Output of a DFT surrogate for real and hypothetical materials (not calculations).

We ran ML-r2SCAN on Ca2La2Zn11Ag6Rh2 (space group P63mc) and found that its density is 7.62 g/cm³.